Estimated by a model fitted to DFT

Within surrogate r2SCAN+rVV10, In (110) [I4/mmm] grown on CsAu (110) [Pm-3m] (remark: this method failed a lab check: work of separation) is found to have a work of separation of 0.77 J/m². CdZnTe2 (112) [P-4m2] [zincblende (110)] grown on GeS (001) [Pnma] was studied in surrogate r2SCAN+rVV10, where its work of separation equals 0.24 J/m².